Crystal & Symmetry & System & Method & Remark & Result \\
\hline
SrNiMgF₆ & P-31c & - & ML-r²SCAN+U & without LO-TO splitting & ω_max(Γ) 516 cm^-1 \\
Co₃Ta₂S₈ & Pbam & - & ML-r2SCAN & - & formation energy from the elements -0.78 eV per atom \\
W₁₅O₄₂(PO₄)₂ & R-3 & - & ML-r2SCAN & - & hole eff. mass 6.2 mₑ \\
AlSnGaTe & R3m & - & ML-HSE06 & - & estimated energy gap 0.86 eV \\
ZnGaCN3 & P63/m & (0001) surface & ML-r2SCAN & - & VBM depth below vacuum 5.51 eV \\
AgTeSe₃ & C2/m & - & ML-r2SCAN & - & shear modulus μ 8.6 GPa \\
amorphous Ta64Si21Mg15 oxide & - & - & an ML model of a learned potential & - & dens. 5.61 g/cc \\
AuSb₂ & P2₁/c & (11-1)-oriented surface & ML-r2SCAN & - & work function φ 4.56 eV \\
YbAuAl & I-4 & - & ML-r2SCAN & - & shear modulus μ 29.4 GPa \\
MnGe₂Se₄ & C2/m & (111)-oriented surface & ML-r²SCAN+rVV10 & - & surface formation energy 0.32 J/m2 \\
SrF₂(111) with a Pb(001) overlayer & - & - & ML-r²SCAN+rVV10 with HSE06 band edges & - & Ec − EF at the interface 3.50 eV \\
C₁₅H₁₅N₃O₃S & P-1 & - & ML-r2SCAN & - & directionally averaged lattice thermal conductivity κl at 300 K for a monoisotopic composition (Peierls–Boltzmann equation, r2SCAN) 1.53 W/m·K \\
NaSr₃NbO₆ & R-3c & (01-12)-oriented surface, from the bulk band edges & ML-r2SCAN & - & VBM depth below vacuum 3.09 eV \\
amorphous Cr49Al34Ta17 oxide & - & - & ML-r²SCAN with HSE06's shift & a learned potential made the glass; this method failed a lab check & estimated Tauc bandgap Eg 3.93 eV \\
ordered Ga₀.₇₅Al₀.₂₅N & Cm & Mg replacing Ga, in the growth that favours it most & ML-r²SCAN with HSE06 band edges & further charges may be stable & defect formation energy with EF halfway between the VBM and CBM 0.70 eV \\
BaRuBr₆ & Pmn2₁ & - & ML-r2SCAN & - & B0 15.4 GPa \\
SnO2-terminated BaSnO₃(001) with a Pd(111) overlayer & - & - & ML-r²SCAN+rVV10 with HSE06 band edges & - & Ec − EF at the interface 0.60 eV \\
AlₓGa₁₋ₓN (x = 0.1875)/In₀.₀₆₂₅Al₀.₈₁₂₅Ga₀.₁₂₅N heterojunction grown on GaN(0001) & - & - & ML-HSE06 + spin-orbit coupling & this method failed a lab check & conduction band offset (In₀.₀₆₂₅Al₀.₈₁₂₅Ga₀.₁₂₅N relative to Al₀.₁₈₇₅Ga₀.₈₁₂₅N) 0.57 eV \\
La₅In₂Bi & I4/mcm & - & ML-r2SCAN & - & shear modulus μ 20.0 GPa \\
ordered Sc₀.₅Al₀.₅N & Pm & - & ML-r2SCAN & - & static k value 11.8 \\
cubic LaMg(100)/cubic VN(100) stack, fit 2 & - & - & ML-r²SCAN+rVV10 & this method failed a lab check & W_sep 1.95 J/m2 \\
AlF₃(01−12) with a Tl(0001) overlayer & - & - & ML-r²SCAN+rVV10 with HSE06 band edges & - & Ec − EF at the interface 1.30 eV \\
cubic BaO(100) on top of cubic PbS(100) & - & - & ML-r²SCAN+rVV10 with HSE06 band edges & - & valence band offset (BaO relative to PbS) -1.55 eV \\
SrTe₃O₈ & P4₂/m & Cl replacing O, in the growth that favours it most & ML-r²SCAN with HSE06 band edges & further charges may be stable & defect formation energy with EF halfway between the VBM and CBM 2.00 eV \\
amorphous aluminum silicon magnesium oxide (Al₀.₅₂Si₀.₃₈Mg₀.₁O₁.₆₄) & - & - & ML-r²SCAN with HSE06's shift & a learned potential made the glass; this method failed a lab check & estimated Tauc bandgap Eg 6.00 eV \\
CsYHf₂O₆ & P2/m & Cs vacancy migration, ion charge: 1, path: the easiest & ML-r²SCAN on a learned potential's paths & - & migration barrier 0.84 eV \\
BaSrGe & Pnma & (001)-oriented surface, from the bulk band edges & ML-HSE06 & - & VBM depth below vacuum 2.19 eV \\
NaGdSe₂ & R-3m & - & ML-r²SCAN+rVV10 & - & electron effective mass 0.60 mₑ \\
ZnBeTe₂ & Pmc2₁ & (010)-oriented surface, from the bulk band edges & ML-HSE06 & - & VBM depth below vacuum 5.41 eV \\
amorphous gallium bismuth barium oxide (Ga₀.₆₈Bi₀.₂₃Ba₀.₀₉O₁.₄₅₅) & - & - & ML-r²SCAN+rVV10 & a learned potential made the glass & formation energy relative to the pure elements -1.93 eV per atom \\
SrMgCr(PO₄)₂ & P-1 & - & ML-r2SCAN & - & electronic dielectric constant 2.97 \\
GaAs/InₓGa₁₋ₓAs (x = 0.625) heterojunction grown on InP(001) & - & - & ML-HSE06 + spin-orbit coupling & this method failed a lab check & valence band offset (GaAs relative to In₀.₆₂₅Ga₀.₃₇₅As) 0.13 eV \\